## triclinic PdTe7Se32 in No. 1
ML-r2SCAN and r2SCAN+rVV10 results
static dielectric constant: 15.6

## monoclinic Pb3Tb14Se24 in No. 5
ML-r2SCAN+rVV10 results
static dielectric constant: 29.0

## orthorhombic RbCdCsS2 in No. 54
ML-r2SCAN and r2SCAN+rVV10 results
static dielectric constant: 8.8

## tetragonal Na2CaP4O12 in No. 125
ML-PBE0 results
static dielectric constant: 6.9

## monoclinic ordered Cs1.5K0.5TcO4 in No. 12
ML-DFT (r2SCAN) results
static dielectric constant: 8.7

## monoclinic Cu2GeO5 in No. 15
ML-DFT (r2SCAN) results
static dielectric constant: 17.9

## PtSe in P42/mmc
ML-DFT (r2SCAN) results
static dielectric constant: 15.8

## Y2LuTaO7 in C2/m
ML-DFT (r2SCAN) results
static dielectric constant: 29.3